{"compound": "Sc2S2Se", "space_group": "R-3m", "method": "ML-r2SCAN+rVV10", "α_V/3 at 300 K [ppm/°C]": 12.2}
{"compound": "Sc4Mn12Cr3Ni2S26", "space_group": "Pm", "method": "ML-HSE", "estimated energy gap [eV]": 0.83}